Learned estimates of DFT results for possibly hypothetical materials

Compound  Space group  System  Functional  Remark  (+/0) thermodynamic transition level below the conduction band edge [eV]
monoclinic strontium metavanadate  C2/c  Cr atom occupying a vanadium lattice site  ML-r2SCAN with HSE06 band edges  further charges may be stable  2.68
orthorhombic GaZnON  Pca2<sub>1</sub>  Si atom occupying a Ga lattice site  ML-r2SCAN with HSE06 band edges  further charges may be stable  0.03